Surrogate-model predictions

{"formula": "4H-CSi", "case": "Ti–vacancy pair moving on the C sublattice, singly negative", "xc": "ML-estimated DFT (r2SCAN)", "migration barrier [eV]": 4.09}
{"formula": "diamond-cubic Si", "case": "I–vacancy pair moving on the Si sublattice, singly positive", "xc": "estimated hybrid DFT (HSE06)", "migration barrier [eV]": 1.88}